Rough figures, taken from calculations and perturbed at random

Calculations on Cl on O's site next to a vacancy of Al in alpha-Al2O3 with approximate HSE06 (remark: Cl_O–v_Al can rearrange into a lower defect; v_Al can rearrange into a lower defect) yield a defect-pair binding energy for Cl_O(+1) + v_Al(-3) → Cl_O–v_Al(-2) of 2.87 eV.
Calculations on a nearest-neighbor pair of a Zr atom occupying a La site and Al at a La site in hexagonal La2O3 with approximate HSE06 yield an energy lowering upon pairing, Al_La(0) + Zr_La(+1) → Al_La–Zr_La(+1) of 0.09 eV.
With approximate HSE06, we obtain for a nearest-neighbor pair of a H atom at an interstitial site and a vacancy on the Si site in beta-Si3N4 (space group P63/m) (remark: v_Si(-4) may not be converged; v_Si can rearrange into a lower defect) a reaction energy gain for v_Si(-4) + H_i(+1) → v_Si–H_i(-3) of 5.2 eV.
Calculations on the Te monovacancy directly beside substitutional Ga on the Cd site in zinc-blende CdTe with approximate HSE06 yield a fixed-charge binding energy for Ga_Cd(+1) + v_Te(0) → Ga_Cd–v_Te(+1) of 0.21 eV.
With approximate HSE06, we obtain for N at a site normally held by O directly beside N on the O sublattice in sinoite (Si2N2O) an equilibrium binding energy at the conduction band's bottom of -0.79 eV.
Calculations on F on O's site next to Si on Hf's site in polar orthorhombic HfO2 with approximate HSE06 yield an energy gain upon F_O(+1) + Si_Hf(-2) → F_O–Si_Hf(-1) of 0.71 eV.
Calculations on the N_O-V_O complex in Hf0.5Zr0.5O2 in hafnia's polar orthorhombic form, with Hf and Zr in alternate (001) planes with approximate HSE06 (remark: a level of N_O–v_O may be missing) yield a fixed-charge binding energy for N_O(-1) + v_O(+1) → N_O–v_O(0) of 0.27 eV.
Calculations on the first-neighbour pair formed by a vacancy on the Al sublattice and substitutional S on the N site in wurtzite AlN with approximate HSE06 (remark: S_N–v_Al can rearrange into a lower defect; v_Al can rearrange into a lower defect) yield an energy gain upon S_N(+1) + v_Al(0) → S_N–v_Al(+1) of 2.22 eV.
With approximate HSE06, we obtain for carbon at a silicon site next to a Cu_i interstitial in Si-I a stabilization energy of the pair in C_Si(0) + Cu_i(+1) → C_Si–Cu_i(+1) of -0.23 eV.
With approximate HSE06, we obtain for the Zn_Ga-V_In pair in InGaZnO4 (space group P2/m) (an ordered alloy) (remark: the host may rearrange around Zn_Ga–v_In(-1); Zn_Ga–v_In can rearrange into a lower defect) a pair binding energy for a Fermi level at mid-gap of -0.15 eV.
With approximate HSE06, we obtain for gallium in place of one silicon atom beside a B_Si substitution in zinc-blende SiGe (an ordered alloy) (remark: B_Si–Ga_Si(-2) can rearrange into a lower defect; B_Si(-1) can rearrange into a lower defect) an equilibrium binding energy at mid-gap of -0.68 eV.
With approximate HSE06, we obtain for As on Ge's site next to N on Ge's site in germanium a fixed-charge binding energy (q = 0) of 1.01 eV.
Calculations on substitutional Si on the Zn sublattice next to a Si_Zn substitution in wurtzite ZnO with approximate HSE06 (remark: Si_Zn–Si_Zn(+4) may not be converged) yield a neutral binding energy of -2.51 eV.
Calculations on N on O's site next to Y on Zr's site in ZrSiO4 (space group I41/amd) with approximate HSE06 (remark: the host may rearrange around N_O–Y_Zr(+1)) yield a binding energy of the +1 complex of 1.02 eV.
With approximate HSE06, we obtain for the C_Ga-Li_Ga pair in wurtzite GaN a charge-conserving binding energy for C_Ga(+1) + Li_Ga(0) → C_Ga–Li_Ga(+1) of 1.13 eV.
Calculations on the first-neighbour pair formed by a single As atom replacing Ge and a vacancy left by a missing Ge atom in rutile GeO2 with approximate HSE06 (remark: the host may rearrange around As_Ge–v_Ge(0); As_Ge–v_Ge can rearrange into a lower defect; v_Ge(0) can rearrange into a lower defect; the host may rearrange around v_Ge(0); v_Ge can rearrange into a lower defect) yield a neutral complex dissociation energy of 3.05 eV.
Calculations on Al at a Ga site paired with a Li atom occupying a Ga site in beta-Ga2O3 with approximate HSE06 yield a binding energy (positive if they attract) (Al_Ga(0) + Li_Ga(-2) → Al_Ga–Li_Ga(-2)) of 0.29 eV.
With approximate HSE06, we obtain for Si at a site normally held by Zr next to the Si-on-Zr substitution in monoclinic ZrO2 a binding energy (Fermi level at the host's own trapped hole's level) of 0.21 eV.
Calculations on N occupying one O site and C at a site normally held by O on neighbouring sites in α-quartz SiO2 with approximate HSE06 yield an association energy for C_O(+1) + N_O(0) → C_O–N_O(+1) of 4.37 eV.